Machine-learning estimates, not calculations

magnesium tetraboride (100) covered by YAg(111) by surrogate r2SCAN+rVV10 (remark: this method failed a lab check: work of separation) => work per unit area to separate the interface into two free surfaces 2.63 J/m²
Cmcm CaSO4(100) on I-42d AgGaTe2(101) by surrogate r2SCAN+rVV10 => work per unit area to separate the interface into two free surfaces 0.22 J/m²
ditungsten carbide (010) covered by PdHg(101) by surrogate r2SCAN+rVV10 => work per unit area to separate the interface into two free surfaces 2.99 J/m²
InGaAs2(112) [zincblende (110)] covered by magnesium orthogermanate (110) by surrogate r2SCAN+rVV10 => work per unit area to separate the interface into two free surfaces 1.71 J/m²
tantalum digermanide (10-10) covered by Mo3Ga(110) by surrogate r2SCAN+rVV10 => work per unit area to separate the interface into two free surfaces 4.87 J/m²
I4/mmm Pt2Si(101) on I4/mcm Nb5Si3(110) by surrogate r2SCAN+rVV10 => work per unit area to separate the interface into two free surfaces 4.13 J/m²
Ca2Ga2O5(010) covered by scandium borate (10-11) by surrogate r2SCAN+rVV10 => work per unit area to separate the interface into two free surfaces 1.21 J/m²
lithium phosphate (010)/tantalum(110) interface by surrogate r2SCAN+rVV10 (remark: this method failed a lab check: a work of adhesion's change between two substrates) => reversible work per unit area to separate the interface into two free surfaces 0.77 J/m²
P63/mmc Pt2B(0001) on P63/mcm Hf5Al3N(0001) by surrogate r2SCAN+rVV10 => work per unit area to separate the interface into two free surfaces 5.02 J/m²
P42/mnm IrO2(110) on Fm-3m YP(100) by surrogate r2SCAN+rVV10 => work per unit area to separate the interface into two free surfaces 2.02 J/m²
NiAl(110) on Li2SiO3(100) (lithium metasilicate structure) by surrogate r2SCAN+rVV10 (remark: this method failed a lab check: a work of adhesion's change between two substrates) => reversible work per unit area to separate the interface into two free surfaces 0.55 J/m²
thorium monophosphide (100) covered by tungsten disilicide (001) by surrogate r2SCAN+rVV10 => work per unit area to separate the interface into two free surfaces 1.97 J/m²
barium sulfide (100) covered by Nb4AlC3(0001) by surrogate r2SCAN+rVV10 (remark: this method failed a lab check: work of separation) => work per unit area to separate the interface into two free surfaces 1.17 J/m²
LaAsTe(001) covered by iridium oxide (100) by surrogate r2SCAN+rVV10 (remark: this method failed a lab check: work of separation) => work per unit area to separate the interface into two free surfaces 2.05 J/m²
yttrium orthoferrite (001) covered by cubic praseodymium(III) oxide (110) by surrogate r2SCAN+rVV10 => work per unit area to separate the interface into two free surfaces 1.83 J/m²
Ti8C5(0001) covered by aluminum diboride (0001) by surrogate r2SCAN+rVV10 => work per unit area to separate the interface into two free surfaces 6.78 J/m²
Pm-3m HfRu(100) on Fm-3m Th(111) by surrogate r2SCAN+rVV10 => work per unit area to separate the interface into two free surfaces 5.12 J/m²
ytterbium disilicide (11-20) covered by dizirconium silicide (211) by surrogate r2SCAN+rVV10 => work per unit area to separate the interface into two free surfaces 2.39 J/m²
TmIn3(100) covered by HfMo2(100) by surrogate r2SCAN+rVV10 => work per unit area to separate the interface into two free surfaces 3.24 J/m²
Ti3InN(110) covered by YPd3(111) by surrogate r2SCAN+rVV10 => work per unit area to separate the interface into two free surfaces 3.47 J/m²
phosphorus pentoxide (100) covered by gold(111) by surrogate r2SCAN+rVV10 (remark: this method failed a lab check: work of separation) => work per unit area to separate the interface into two free surfaces 0.2 J/m²
ceria(110) covered by diiron boride (101) by surrogate r2SCAN+rVV10 (remark: this method failed a lab check: work of separation) => work per unit area to separate the interface into two free surfaces 1.74 J/m²
Os(0001) on Si3N4(0001) (β-silicon nitride structure) by surrogate r2SCAN+rVV10 (remark: this method failed its lab check) => reversible work per unit area to separate the interface into two free surfaces 2.86 J/m²
Fddd RuAl2(111) on I41/a ZrGeO4(103) by surrogate r2SCAN+rVV10 => work per unit area to separate the interface into two free surfaces 3.26 J/m²